# Output of a DFT surrogate for real and hypothetical materials (not calculations)

We ran ML-DFT (r2SCAN) on amorphous Si67Sr23Co10 oxynitride with 8% N (remark: a learned potential made the glass) and found that its estimated E_gap (incl. tail states) is 3.3 eV.
When amorphous As31Sb23Se46 is calculated with ML-r2SCAN+D3 (remark: a learned potential made the glass), the estimated energy gap excluding band tails is 1.4 eV.
We ran ML-hybrid DFT (HSE06) on a-Si15As33Sb5Te47 (at.%) (remark: a learned potential made the glass) and found that its estimated energy gap excluding band tails is 1.5 eV.
When a-Si0.74La0.26O1.5N0.24 is calculated with ML-DFT (r2SCAN) (remark: a learned potential made the glass), the estimated E_gap (incl. tail states) is 3.7 eV.
When a-Si0.55Mg0.45O0.79N0.51 is calculated with ML-DFT (r2SCAN) (remark: a learned potential made the glass), the estimated E_gap (incl. tail states) is 3.2 eV.
We ran ML-hybrid DFT (HSE06) on amorphous As59Ta41 oxide (remark: a learned potential made the glass) and found that its estimated E_gap (incl. tail states) is 4.5 eV.
When amorphous As28Se53Te19 is calculated with ML-hybrid DFT (HSE06) (remark: a learned potential made the glass), the estimated energy gap excluding band tails is 1.8 eV.
When a-La0.64Si0.36O1.04N0.43 is calculated with ML-DFT (r2SCAN) (remark: a learned potential made the glass), the estimated E_gap (incl. tail states) is 3.0 eV.
When a-Ga57Te13Se30 (at.%) is calculated with ML-hybrid DFT (HSE06) (remark: a learned potential made the glass), the estimated energy gap excluding band tails is 2.0 eV.
When a-As11Sb23Se51S15 (at.%) is calculated with ML-r2SCAN+D3 (remark: a learned potential made the glass), the estimated energy gap excluding band tails is 1.4 eV.
We ran ML-DFT (r2SCAN) on a-SiO2–Sc2O3–TiO2 (81.4 mol% SiO2, 16.3 mol% Sc2O3, 2.3 mol% TiO2) (remark: a learned potential made the glass) and found that its estimated E_gap (incl. tail states) is 4.0 eV.
We ran ML-hybrid DFT (HSE06) on a-Ge29Sb5Se66 (at.%) (remark: a learned potential made the glass) and found that its estimated energy gap excluding band tails is 2.2 eV.
We ran ML-hybrid DFT (HSE06) on a-Ga9Sb15Se76 (at.%) (remark: a learned potential made the glass) and found that its estimated energy gap excluding band tails is 1.6 eV.
We ran ML-hybrid DFT (HSE06) on amorphous Si69Mg31 oxynitride with 22% N (remark: a learned potential made the glass) and found that its estimated E_gap (incl. tail states) is 4.5 eV.
We ran ML-hybrid DFT (HSE06) on amorphous Ge34S66 (remark: a learned potential made the glass) and found that its estimated energy gap excluding band tails is 3.0 eV.
We ran ML-hybrid DFT (HSE06) on a-Ge26As17Te36Se21 (at.%) (remark: a learned potential made the glass) and found that its estimated energy gap excluding band tails is 1.5 eV.
We ran ML-r2SCAN+D3 on a-Ga5Ge25Se70 (at.%) (remark: a learned potential made the glass) and found that its estimated energy gap excluding band tails is 1.7 eV.
We ran ML-hybrid DFT (HSE06) on a-SiO2–Y2O3 (81 mol% SiO2, 19 mol% Y2O3) (remark: a learned potential made the glass) and found that its estimated E_gap (incl. tail states) is 5.8 eV.
When a-Ge0.88Y0.12O1.8N0.09 is calculated with ML-hybrid DFT (HSE06) (remark: a learned potential made the glass), the estimated E_gap (incl. tail states) is 4.2 eV.
We ran ML-hybrid DFT (HSE06) on a-Ge23Se26S51 (at.%) (remark: a learned potential made the glass) and found that its estimated energy gap excluding band tails is 2.9 eV.
We ran ML-r2SCAN+D3 on a-Ge25Sb10Te65 (at.%) (remark: a learned potential made the glass) and found that its estimated energy gap excluding band tails is 0.9 eV.
We ran ML-DFT (r2SCAN) on amorphous Mg56Y31Si7Nb6 oxide (remark: a learned potential made the glass) and found that its estimated E_gap (incl. tail states) is 3.7 eV.
We ran ML-DFT (r2SCAN) on a-AlO0.81N0.46 (remark: a learned potential made the glass) and found that its estimated E_gap (incl. tail states) is 2.9 eV.
We ran ML-hybrid DFT (HSE06) on a-Ta11Ga7Ge19Te7S56 (at.%) (remark: a learned potential made the glass) and found that its estimated energy gap excluding band tails is 2.3 eV.
We ran ML-r2SCAN+D3 on a-Ge23Sb13Te23Se41 (at.%) (remark: a learned potential made the glass) and found that its estimated energy gap excluding band tails is 1.3 eV.
We ran ML-hybrid DFT (HSE06) on amorphous Ge44Ga16Te40 (remark: a learned potential made the glass) and found that its estimated energy gap excluding band tails is 1.4 eV.
We ran ML-hybrid DFT (HSE06) on a-Ge5Sb28Te23Se44 (at.%) (remark: a learned potential made the glass) and found that its estimated energy gap excluding band tails is 1.6 eV.
When a-Ge4Sb26Te70 (at.%) is calculated with ML-hybrid DFT (HSE06) (remark: a learned potential made the glass), the estimated energy gap excluding band tails is 1.1 eV.
When amorphous Sb10S7Se83 is calculated with ML-r2SCAN+D3 (remark: a learned potential made the glass), the estimated energy gap excluding band tails is 1.4 eV.
When amorphous Al42Sc36Si22 oxide is calculated with ML-hybrid DFT (HSE06) (remark: a learned potential made the glass), the estimated E_gap (incl. tail states) is 5.5 eV.
We ran ML-hybrid DFT (HSE06) on a-Ge23Si5Te36Se36 (at.%) (remark: a learned potential made the glass) and found that its estimated energy gap excluding band tails is 1.7 eV.
We ran ML-DFT (r2SCAN) on a-SiO2–SrO–Al2O3–La2O3 (50.6 mol% SiO2, 31.8 mol% SrO, 13.5 mol% Al2O3, 4.1 mol% La2O3) (remark: a learned potential made the glass) and found that its estimated E_gap (incl. tail states) is 4.3 eV.